Estimates from a network trained on simulations for known or invented materials.

Al2Sr3As4 (No. 15), rhodium replacing aluminum, in the growth that favours it most; ML-r2SCAN+rVV10 with HSE06 band edges (remark: further charges may be stable); formation energy with Fermi level in mid gap 1.6 eV
Al2EuBaRb2Sb3P (No. 1); ML-DFT-HSE06; predicted band gap 1.0 eV
HgAl2PaScS8 (No. 147); ML-DFT-HSE06; predicted band gap 2.3 eV
In0.9375Ga0.0625As0.125P0.875/InAs heterojunction on Zn0.1875Mg0.8125S(001); ML-HSE06 + SOC (remark: this method failed a lab check); electron barrier from the first layer into the second -0.4 eV